Rough figures, taken from calculations and perturbed at random

compound	space group	system	functional	remark	result
beta-gallium oxide	C2/m, no. 12	complex of a Cl-on-O substitution and a Ca-on-Ga substitution	approximate HSE	-	ε(2+/+) − Ev 0.65 eV
rutile (titanium dioxide)	-	complex of a Mg-on-Ti substitution and an Al-on-Ti substitution	approximate HSE	sensitive to the host's soft mode; the host may rearrange around Al_Ti–Mg_Ti(+1)	ε(+/0) − Ev 0.44 eV